Compound & Symmetry & System & Functional & Lattice thermal conductivity at a grain size of 100 nm [W m-1 K-1] \\
\hline
triclinic PrLuTe$_{3}$ & No. 2 & temperature: 300 K & ML-r2SCAN meta-GGA & 1.10 \\